At the ML-r2SCAN shifted to the HSE06 gap + SOC level, Ag1 Cs1 Po3 Th1 (space group #11) shows an absorption threshold for vertical transitions at α = 1 μm⁻¹ of 1.28 eV.
According to ML-r2SCAN + SOC, Mo2 O4 Se2 W1 (space group #156) has a conduction band spin-splitting energy of 7.8 meV.